# Surrogate-model predictions for materials that may not exist

Ba₂TiO₄(001)/CuBSe₂(110) by ML-r²SCAN+rVV10 (remark: this method failed a lab check) -> work of separation 0.5 J/m2